Estimates for ideal, clean interfaces

At the estimated r2SCAN+rVV10 level, ScPt(111) (Pm-3m) deposited on La4Ti3O12(0001) (R-3) (remark: this method failed a lab check: work of separation) shows an interfacial work of separation of 1.9 J m-2.